A fitted model's guesses for possibly hypothetical materials (not calculations).

| compound | space group | system | functional | remark | defect formation energy E^f for a mid-gap Fermi level [eV] |
|---|---|---|---|---|---|
| Pb4ZrTi3O12 | I4mm | Al substitutional on Zr (Al_{Zr}), in the growth that favours it most | ML-r2SCAN with HSE06 band edges | further charges may be stable | -0.1 |
| Bi12HfO20 | I23 | Bi self-interstitial (Bi_{i}), in the growth that favours it most | ML-r2SCAN with HSE06 band edges | further charges may be stable | 2.0 |